Approximate values from a learned model

According to ML-r²SCAN, rhombohedral Sc$_{8}$Ga$_{2}$Ni$_{6}$C$_{7}$ (space group R-3m, #166) has an intrinsic resistivity at 300 K of 44 μΩ·cm.

At the ML-r²SCAN level, monoclinic Hf$_{3}$LaC (space group Pm, #6) shows an intrinsic resistivity at 300 K of 99 μΩ·cm.

According to ML-r²SCAN, monoclinic Lu$_{3}$TiO$_{2}$ (space group C2/c, #15) has an intrinsic resistivity at 300 K of 97 μΩ·cm.

According to ML-r²SCAN, tetragonal MnAu$_{6}$Zn (space group I4/mmm, #139) has an intrinsic resistivity at 300 K of 9 μΩ·cm.

At the ML-GGA-PBEsol level, ZrN (space group Fm-3m) shows an intrinsic resistivity at 300 K of 11 μΩ·cm.

According to ML-r²SCAN, trigonal Sr$_{8}$Ac$_{35}$Sc$_{5}$In$_{4}$Te$_{28}$ (space group P-3m1, #164) has an intrinsic resistivity at 300 K of 91 μΩ·cm.

According to ML-r²SCAN, tetragonal YCoIrB$_{2}$ (space group I-4m2, #119) has an intrinsic resistivity at 300 K of 15 μΩ·cm.

At the ML-PBEsol + SOC level, tetragonal GaGe (space group I4$_{1}$/amd, #141) shows an intrinsic resistivity at 300 K of 23 μΩ·cm.

At the ML-r²SCAN level, Mn2AuS4 (space group Fd-3m) shows an intrinsic resistivity at 300 K of 100 μΩ·cm.

At the ML-GGA-PBEsol level, Nb2MoAl (space group P42/mmc) shows an intrinsic resistivity at 300 K of 79 μΩ·cm.

At the ML-r²SCAN level, tetragonal YLu$_{2}$GaAu$_{2}$ (space group P-4, #81) shows an intrinsic resistivity at 300 K of 57 μΩ·cm.

At the ML-GGA-PBEsol level, orthorhombic La$_{2}$Cu$_{5}$Ga (space group Cmcm, #63) shows an intrinsic resistivity at 300 K of 75 μΩ·cm.

According to ML-PBEsol + SOC, hexagonal TiHg$_{2}$ (space group P6/mmm, #191) has an intrinsic resistivity at 300 K of 59 μΩ·cm.

According to ML-r²SCAN, monoclinic ErTi$_{14}$Mn$_{2}$Al$_{51}$ (space group C2/c, #15) has an intrinsic resistivity at 300 K of 49 μΩ·cm.

According to ML-r²SCAN, orthorhombic Ti$_{2}$GeWN$_{6}$ (space group Ibca, #73) has an intrinsic resistivity at 300 K of 71 μΩ·cm.

According to ML-PBEsol + SOC, orthorhombic BiPdTe (space group Pmmn, #59) has an intrinsic resistivity at 300 K of 37 μΩ·cm.

According to ML-r²SCAN, monoclinic RhPd$_{3}$Bi$_{8}$ (space group P2/m, #10) has an intrinsic resistivity at 300 K of 23 μΩ·cm.

At the ML-r²SCAN level, cubic BaLaFe$_{3}$W (space group F-43m, #216) shows an intrinsic resistivity at 300 K of 78 μΩ·cm.

At the ML-r²SCAN level, trigonal Mn$_{3}$N (space group P-31m, #162) shows an intrinsic resistivity at 300 K of 69 μΩ·cm.

At the ML-r²SCAN level, orthorhombic BaAg$_{2}$ZnSn (space group Imm2, #44) shows an intrinsic resistivity at 300 K of 37 μΩ·cm.

At the ML-PBEsol + SOC level, hexagonal MgSn$_{2}$Ga (space group P6$_{3}$/mmc, #194) shows an intrinsic resistivity at 300 K of 20 μΩ·cm.

At the ML-r²SCAN level, tetragonal Ni<sub>2</sub>Si<sub>2</sub>Sm (space group I4/mmm) shows an intrinsic resistivity at 300 K of 17 μΩ·cm.

At the ML-r²SCAN level, cubic Gd$_{3}$InO (space group Pm-3m, #221) shows an intrinsic resistivity at 300 K of 45 μΩ·cm.

At the ML-PBEsol + SOC level, hexagonal CsAu$_{5}$ (space group P6/mmm, #191) shows an intrinsic resistivity at 300 K of 18 μΩ·cm.